Surrogate-model predictions

With surrogate r2SCAN+rVV10, we obtain for In<sub>2</sub>S<sub>3</sub>(001) deposited on cubic PbTiO<sub>3</sub>(100) a work of separation of 0.93 J/m².

Calculations on Pm-3m Ti3InN(110) on Cmcm LaRh(111) with surrogate r2SCAN+rVV10 yield a work of separation of 3.06 J/m².

With surrogate r2SCAN+rVV10, we obtain for Fm-3m AgBr(100) on P42/mnm MgSb2O6(100) a work of separation of 0.5 J/m².

Calculations on NiSi<sub>2</sub>(111) deposited on MoP<sub>2</sub>(010) with surrogate r2SCAN+rVV10 yield a work of separation of 1.65 J/m².

Calculations on SrPd<sub>5</sub>(0001) deposited on YB<sub>12</sub>(111) with surrogate r2SCAN+rVV10 yield a work of separation of 4.6 J/m².

With surrogate r2SCAN+rVV10, we obtain for Fm-3m Co(100) on R-3c TeO3(11-20) (remark: this method failed a lab check: work of separation) a work of separation of 3.52 J/m².

Calculations on rhombohedral GeTe(11-20) deposited on CuGaO<sub>2</sub>(01-12) with surrogate r2SCAN+rVV10 yield a work of separation of 0.65 J/m².

With surrogate r2SCAN+rVV10, we obtain for P4/mmm MnPt(110) on P-43m Cu3NbS4(110) (remark: this method failed a lab check: work of separation) a work of separation of 1.46 J/m².

With surrogate r2SCAN+rVV10, we obtain for ThIr<sub>5</sub>(10-10) deposited on Nb<sub>3</sub>Sn(100) a work of separation of 5.43 J/m².

Calculations on Ia-3 Sc2O3(110) on I23 Bi12GeO20(110) with surrogate r2SCAN+rVV10 yield a work of separation of 1.35 J/m².

Calculations on PdTe(10-10) deposited on Hf(10-11) with surrogate r2SCAN+rVV10 yield a work of separation of 2.92 J/m².

Calculations on Na<sub>2</sub>O(111) with an In(101) overlayer with surrogate r2SCAN+rVV10 (remark: this method failed a lab check: a work of adhesion's change between two substrates) yield a work of separation of 0.59 J/m².

With surrogate r2SCAN+rVV10, we obtain for Im-3m Na(110) on I-42d CuInS2(110) (remark: this method failed a lab check: work of separation) a work of separation of 1.26 J/m².

With surrogate r2SCAN+rVV10, we obtain for TbAs(100) deposited on TiSi<sub>2</sub>(010) [Fddd] a work of separation of 1.36 J/m².

With surrogate r2SCAN+rVV10, we obtain for R-3m PtTe(0001) on R-3m RbErO2(0001) (remark: this method failed a lab check: work of separation) a work of separation of 0.36 J/m².

Calculations on LaTe(100) deposited on Bi<sub>2</sub>OS<sub>2</sub>(001) with surrogate r2SCAN+rVV10 (remark: this method failed a lab check: work of separation) yield a work of separation of 1.31 J/m².

Calculations on Ni<sub>2</sub>B(110) deposited on Te(10-10) with surrogate r2SCAN+rVV10 (remark: this method failed a lab check: work of separation) yield a work of separation of 2.65 J/m².

With surrogate r2SCAN+rVV10, we obtain for P63/mmc NiSb(0001) on P-3m1 ThCu2P2(0001) (remark: this method failed a lab check: work of separation) a work of separation of 2.85 J/m².

With surrogate r2SCAN+rVV10, we obtain for Zr<sub>2</sub>Si(101) deposited on YB<sub>2</sub>(10-10) a work of separation of 4.4 J/m².

With surrogate r2SCAN+rVV10, we obtain for RbNdSe<sub>2</sub>(10-11) deposited on LiF(100) a work of separation of 0.18 J/m².

Calculations on fcc Co(111) deposited on Rb<sub>2</sub>O(111) with surrogate r2SCAN+rVV10 (remark: this method failed a lab check: work of separation) yield a work of separation of 0.67 J/m².

With surrogate r2SCAN+rVV10, we obtain for Fd-3m LuRh2(100) on Pm-3n V3Si(100) a work of separation of 4.8 J/m².

Calculations on Ru<sub>4</sub>Si<sub>3</sub>(001) deposited on NdRhO<sub>3</sub>(100) with surrogate r2SCAN+rVV10 (remark: this method failed a lab check: work of separation) yield a work of separation of 3.17 J/m².

Calculations on R32 Ni3S2(10-11) on P4/nmm PrOCl(001) with surrogate r2SCAN+rVV10 (remark: this method failed a lab check: work of separation) yield a work of separation of 0.72 J/m².